Rough figures, taken from calculations and perturbed at random.

The approximate LDA (Quantum ESPRESSO, on a learned potential's structure, mesh ang: 32) value of the segregation energy normalized by the number of defects for the S-doped Mo Σ7(123) GB (tight substitutional site, 2× cell) is about -1.7 eV.
Question: For form 2 of the Σ5(100) twist GB in Cu with one tight lattice site vacant in a cell enlarged 2-fold, what is the segregation energy normalized by the number of defects in approximate r2SCAN meta-GGA? Answer: about -0.2 eV.
For a Σ5(310) grain boundary in molybdenum with carbon replacing the host atom at the small-volume site, the segregation energy normalized by the number of defects expected from approximate LDA (VASP, on a learned potential's structure, mesh ang: 32) is about -2.87 eV.
System: a (11-21) grain boundary in ruthenium where C occupies void 1 and B occupies void 2; functional: approximate r2SCAN meta-GGA; segregation energy normalized by the number of defects: -0.65 eV.
The approximate r2SCAN meta-GGA prediction for the segregation energy normalized by the number of defects of the Co Σ11(113) grain boundary with C at interstitial site 1 is -0.35 eV.
At the approximate r2SCAN (VASP, on a learned potential's structure, grain ang: 15, mesh ang: 45, relaxed ang: 10) level, the segregation energy normalized by the number of defects for the Ru (10-13) GB co-doped with C (interstitial position 1) and S (large-volume substitutional position) is -0.89 eV.
Evaluating the segregation energy normalized by the number of defects for a Σ19(116) Cu grain boundary with C at interstitial sites 1 and 3 and at the loose substitutional site in a 2-fold supercell with approximate r2SCAN meta-GGA gives about -1.1 eV.
The approximate r2SCAN (Ansatz, on a learned potential's structure, mesh ang: 32) data give the segregation energy normalized by the number of defects for a (31-40) ruthenium grain boundary (form 2) containing an interstitial carbon impurity at position 1 as about -1.13 eV.
With the approximate r2SCAN (VASP, on a learned potential's structure, cutoff ev: 450, mesh ang: 32) functional, the segregation energy normalized by the number of defects for a Σ5(210) grain boundary in Cu with O in hole 2, in a 2-fold cell works out to about -1.28 eV.
As for a (10-11) GB in ruthenium decorated with C in void 3, in a supercell 2 times the size of the base cell, the segregation energy normalized by the number of defects with approximate r2SCAN (Ansatz, on a learned potential's structure, coarse mesh) comes out at -0.49 eV.
For Cu Σ3(112) GB + O_i (site 3, 2× cell), we find the approximate r2SCAN (VASP, on a learned potential's structure, cutoff ev: 450, mesh ang: 40) segregation energy normalized by the number of defects to be -0.92 eV.
Approximate r2SCAN (VASP, on a learned potential's structure, coarse mesh) predicts the segregation energy normalized by the number of defects for the O-decorated (20-21) grain boundary of Ru (interstitial site no. 1) to be about -0.7 eV.
Approximate r2SCAN (Ansatz, on a learned potential's structure, mesh ang: 48) | the C-decorated (11-24) grain boundary of Ru (interstitial site no. 2) | segregation energy normalized by the number of defects | about -1.26 eV
Result for a Σ11(113) grain boundary in Ir with Si for its tight atom, approximate r2SCAN meta-GGA level, segregation energy normalized by the number of defects: about -0.43 eV.
Within the approximate r2SCAN meta-GGA approximation, the segregation energy normalized by the number of defects for Mo Σ3(111) with C_i at GB site 1 takes the value -1.68 eV.
The table lists the approximate r2SCAN (Ansatz, relaxing) segregation energy normalized by the number of defects for a Σ5(210) grain boundary in copper with silicon segregated to interstitial site 1 as -0.32 eV.
Next is the Σ3 twist (110) molybdenum grain boundary with an impurity C atom occupying interstice 2, where approximate r2SCAN meta-GGA puts the segregation energy normalized by the number of defects at about -0.78 eV.
Estimated segregation energy normalized by the number of defects for a Σ19(331) grain boundary in Cu with S for its roomy atom, in a 2-fold cell (approximate r2SCAN (VASP, on a learned potential's structure, cutoff ev: 450, grain ang: 13, mesh ang: 32, relaxed ang: 9)): about -1.05 eV.
